# Surrogate-model predictions for real and hypothetical materials

ML-r2SCAN+rVV10 with HSE06 band edges predicts that Mg(Sc) in ScSbTe₃ (Pnma) (remark: further charges may be stable) has an acceptor ionization energy (0/-) of 0.00 eV. ML-HSE06 + spin-orbit coupling gives the GeSn (Sn content 6.25%)/Al₀.₁₈₇₅Ga₀.₈₁₂₅As₀.₈₇₅P₀.₁₂₅ interface, strained to GaAs (001) (remark: this method failed a lab check) a CBO (second layer relative to the first layer) of 0.23 eV. ML-r2SCAN+rVV10 predicts that amorphous TaLaHfOx (Ta:La:Hf = 54:35:11) (remark: a learned potential made the glass) has a material density of 7.55 g cm⁻³. ML-HSE06+D3 gives Y₆Sb₃TeSe₂ (C2/m) an estimated E_gap of 0.00 eV. ML-r2SCAN+rVV10 with HSE06 band edges gives a SnO(001)/BiOF(001) junction a VBO (film relative to the substrate) of 3.20 eV. ML-r²SCAN predicts that Re₂GaAlSi₂ (Pmma) has an optical dielectric constant calculated with r2SCAN of 17.5. ML-r2SCAN+rVV10 with HSE06 band edges gives a Ba₂Bi₂O₅(100)/RbMnF₃(100) junction a VBO (film relative to the substrate) of 0.92 eV. ML-HSE06 gives V(O) in C₈H₅Cl₂NO (P2₁/c) (remark: further charges may be stable) an acceptor ionization energy (0/-) of 3.62 eV. ML-r²SCAN predicts that amorphous LaHfScZrOx (La:Hf:Sc:Zr = 49:21:16:14) (remark: a learned potential made the glass) has a static relative permittivity of 23.6. ML-r²SCAN predicts that Re₃Zr/amorphous Al₂O₃, with 2 O/nm² at the interface (remark: a learned potential made the glass; this method failed a lab check) has a metal gate effective work function of 4.03 eV. ML-r²SCAN predicts that HgBi4P4Se (R3m) has a hole eff. mass of 0.36 m_0. ML-r2SCAN+U predicts that Y₂SbO₅ (P2₁/m) (remark: without LO-TO splitting) has a highest Γ-point phonon frequency of 723 cm⁻¹. ML-r²SCAN predicts that amorphous Al50B34Si16 oxide (remark: a learned potential made the glass) has a static relative permittivity of 5.73. ML-r2SCAN+rVV10 gives the CaO(100)/CaMg₂As₂(0001) interface (remark: this method failed a lab check) a work of separation of 0.84 J m⁻². ML-r2SCAN with HSE06 band edges predicts that N on O's site in AuPO4 (C2/c) (remark: further charges may be stable) has an acceptor ionization energy (0/-) of 2.71 eV. ML-r²SCAN gives Rb4Ca3H10 (Cmce) an ε∞ of 2.92. an ML model of a learned potential gives amorphous scandium aluminum yttrium oxide (Sc₀.₅₃Al₀.₃₃Y₀.₁₄O₁.₅) a mass density ρm of 3.83 g cm⁻³. ML-DD-RSH-CAM with spin-orbit coupling predicts that InSbSeS2 (R-3m) has an estimated E_gap of 0.95 eV. ML-r²SCAN gives amorphous SiO2/HfO2 with an oxide layer of Tl (remark: a learned potential made the glass; this method failed a lab check; the HfO2 is largely crystalline) a change in threshold voltage of -1.157 V. ML-r2SCAN+rVV10 gives the Mo(100)/SiB₃(010) interface (remark: this method failed a lab check) a work of separation of 4.24 J m⁻². ML-r2SCAN+rVV10 gives HgSrSn2P4 (P-1) (temperature: 300) a direction-averaged phonon thermal conductivity of the isotopically pure crystal at 300 K from the Boltzmann transport equation with r2SCAN of 1.51 W/m·K. ML-r²SCAN predicts that ZnCoFeO4 (Imma) has a shear modulus of 79 GPa. ML-DD-RSH-CAM gives O(Br) in ScOBr (scandium oxybromide) (P4/nmm) (remark: further charges may be stable) a (+/0) level relative to the valence band maximum of 1.73 eV. ML-r2SCAN+rVV10 with HSE06 band edges predicts that TiSe₂/monolayer PdSe₂ (remark: this method failed a lab check) has an n-type SBH of 1.61 eV. ML-r²SCAN predicts that amorphous Mg61Si39 oxynitride with 39% N (remark: a learned potential made the glass) has an estimated band gap (tail states included) of 2.94 eV. ML-r2SCAN+rVV10 gives Pb3BaBr8 (R-3m) a hole eff. mass of 1.73 m_0. ML-r²SCAN predicts that a (101̄)-oriented surface of CaRh₂Al₉ (P2₁/c) has a specific surface energy of 1.30 J m⁻². ML-r2SCAN+rVV10 with HSE06 band edges predicts that PdSi(011) on CuGaO₂(011̄2) (remark: this method failed a lab check) has an n-type SBH of 0.74 eV. ML-r2SCAN, averaged at 300 K, over all directions predicts that CsPt(SO₄)₂ (P1̄) has an average effective mass of holes of 6.6 m_0. ML-r2SCAN+rVV10 with HSE06 band edges predicts that TmMg(100) on Ca₃VN₃(100) (remark: this method failed a lab check; 4f levels left out) has an n-type SBH of 0.52 eV. ML-r²SCAN gives Cs₂TeCl₆ (cesium tellurium chloride) (Fm3̄m) (remark: without LO-TO splitting) a highest Γ-point phonon frequency of 277 cm⁻¹. ML-r²SCAN gives CsKZn2In4P6 (Cc) a shear modulus of 27.1 GPa.